Surrogate-model predictions

I41/amd TaBO4(110) on Pmc21 AlGaN2(010) [wurtzite (10-10)] | ML-estimated r2SCAN+rVV10 | work of separation (WoS) 0.97 J m-2
L12 ThRh3 (111) covered by cubic YPt3 (111) | ML-estimated r2SCAN+rVV10 | work of separation (WoS) 4.04 J m-2
ε-GaSe (0001) covered by perovskite GdScO3 (100) | ML-estimated r2SCAN+rVV10 | work of separation (WoS) 0.35 J m-2
rhombohedral NaLuS2 (10-14) covered by cubic Laves phase PrPt2 (110) | ML-estimated r2SCAN+rVV10 (remark: this method failed a lab check: work of separation) | work of separation (WoS) 1.24 J m-2
Pm-3m TiIr3(100) on Cmcm YGe(111) | ML-estimated r2SCAN+rVV10 | work of separation (WoS) 3.78 J m-2
monoclinic Pd7Se2 (10-1) covered by cubic CoSi2 (110) | ML-estimated r2SCAN+rVV10 | work of separation (WoS) 3.19 J m-2
hexagonal LiPd (0001) covered by hexagonal Sr (10-11) | ML-estimated r2SCAN+rVV10 | work of separation (WoS) 2.4 J m-2
tetragonal Cr5B3 (101) covered by hexagonal Sc5Ge3 (10-10) | ML-estimated r2SCAN+rVV10 | work of separation (WoS) 4.04 J m-2
perovskite YScO3 (110) covered by rhombohedral La4Ti3O12 (0001) | ML-estimated r2SCAN+rVV10 | work of separation (WoS) 2.01 J m-2
tetragonal Bi2OS2 (001) covered by hexagonal WSe2 (0001) | ML-estimated r2SCAN+rVV10 | work of separation (WoS) 0.35 J m-2
tetragonal Cu2ZnGeS4 (110) covered by rhombohedral Bi4Se3 (0001) | ML-estimated r2SCAN+rVV10 (remark: this method failed a lab check: work of separation) | work of separation (WoS) 0.37 J m-2
ZnF2 (110)/V (110) interface | ML-estimated r2SCAN+rVV10 (remark: this method failed a lab check: a work of adhesion's change between two substrates) | interfacial cleavage energy 1.64 J m-2
Fm-3m Rh(111) on Pmmn CuTe(001) | ML-estimated r2SCAN+rVV10 | work of separation (WoS) 1.76 J m-2
cubic TiRu (111) covered by cubic HfB12 (111) | ML-estimated r2SCAN+rVV10 | work of separation (WoS) 5.25 J m-2
rhombohedral CaCN2 (01-12) covered by tetragonal BaNb4O6 (001) | ML-estimated r2SCAN+rVV10 (remark: this method failed a lab check: work of separation) | work of separation (WoS) 0.87 J m-2
orthorhombic HfSi2 (021) covered by α-Pt2Si (112) | ML-estimated r2SCAN+rVV10 | work of separation (WoS) 2.82 J m-2
tetragonal FeGa3 (101) covered by anti-ThCr2Si2-type La2BiO2 (103) | ML-estimated r2SCAN+rVV10 (remark: this method failed a lab check: work of separation) | work of separation (WoS) 1.41 J m-2
zinc-blende ZnTe (110) covered by tetragonal SnO2 (101) | ML-estimated r2SCAN+rVV10 | work of separation (WoS) 0.59 J m-2
P-4m2 InGaP2(100) [zincblende (110)] on Fddd Ag2SO4(011) | ML-estimated r2SCAN+rVV10 | work of separation (WoS) 1.28 J m-2
cubic TiW (110) [bcc (110)] covered by hexagonal NbAu2 (10-10) | ML-estimated r2SCAN+rVV10 | work of separation (WoS) 4.61 J m-2
Ta2C (01−12)/Sc (0001) interface | ML-estimated r2SCAN+rVV10 (remark: this method has passed no lab check, and failed one on pairs that react) | interfacial cleavage energy 3.62 J m-2
Ni2Si (101)/Ti (0001) interface | ML-estimated r2SCAN+rVV10 (remark: this method has passed no lab check, and failed one on pairs that react) | interfacial cleavage energy 4.69 J m-2
hexagonal NdGa2 (10-11) covered by hexagonal ScB2 (10-11) | ML-estimated r2SCAN+rVV10 | work of separation (WoS) 2.36 J m-2
orthorhombic BaGeO3 (001) covered by hexagonal TaB2 (10-11) | ML-estimated r2SCAN+rVV10 (remark: this method failed a lab check: work of separation) | work of separation (WoS) 0.8 J m-2